Estimates from a network trained on simulations for materials that may not exist (not first-principles results):

[ML-r²SCAN+U] orthorhombic CaMn2O5 (Pmmn): direction-averaged coefficient of linear thermal expansion (CLTE) at 300 K = 7.2 10⁻⁶/K
[ML-r2SCAN] orthorhombic ThAlGe (Cmcm): electrical resistivity at 300 K = 26.8 uOhm cm
[ML-r²SCAN+rVV10 with HSE06 band edges] SrMoO4(101)/ScPtSb(110) stack: valence band offset (film relative to the substrate) = -4.87 eV
[ML-r2SCAN] amorphous Si59N41 at 2.463 g/cm³ (remark: a learned potential made the glass): static dielectric constant ε0 = 11.2
[ML-r²SCAN+rVV10] triclinic KNiHCl6 (P1): E_form = -0.97 eV per atom
[ML-r²SCAN+U+rVV10] rhombohedral Rb3LiMnBr6 (R-3c): E_form = -1.77 eV per atom
[ML-HSE06 with spin–orbit coupling] junction between In0.3125Ga0.6875As0.4375P0.5625 and Ge grown on GaAs(110) (remark: this method failed a lab check): conduction band offset (second layer relative to the first layer) = -0.08 eV
[ML-r2SCAN] orthorhombic Os14CoAl (Cmmm): bulk modulus = 357 GPa
[ML-r²SCAN with hybrid band edges] amorphous Lu0.6Nb0.4O1.16N0.5/GaN insulator-semiconductor interface (remark: a learned potential made the glass; this method failed a lab check): conduction-band offset ΔEc (insulator relative to the semiconductor) = 0.57 eV
[ML-r2SCAN] Dy2ScO3F3 (P-1), temperature: 300: isotropic average of the lattice thermal conductivity tensor at 300 K without isotopic disorder (phonon Boltzmann equation, r2SCAN meta-GGA) = 3.6 W/m-K
[ML-r2SCAN] tetragonal Nb3Tl3SnGe2O18 (P42nm): static εr = 30.8
[ML-r²SCAN+rVV10] CaMgH4 (P-1), (012) surface: ionization potential = 5.43 eV
[ML-r2SCAN] cubic Hf4Mn9Co6Ge5 (Fm-3m): plasma frequency = 1.61 eV
[ML-HSE06] monoclinic LaZrF7 (P21): clamped-ion dielectric permittivity ε(∞) = 2.12
[ML-r2SCAN] YbAuBi (P63mc): electrical resistivity at 300 K = 92 uOhm cm
[ML-r²SCAN+rVV10] rhombohedral Cs3Rb2Dy5Se4S6 (R-3m) (remark: 4f levels left out): estimated bandgap energy = 2.03 eV